According to ML-RPBE, the GaPd2Mg3(212) surface (P4/mmm, no. 123) has a DFT-RPBE CO adsorption energy of -0.51 eV.
At the ML model of the study of adsorption in HSE06+D4 (starting from r²SCAN's structures) level, the (101) surface of ZrPdSn (Pnma) shows a Cl adsorption energy (HSE06+D4) of -2.48 eV.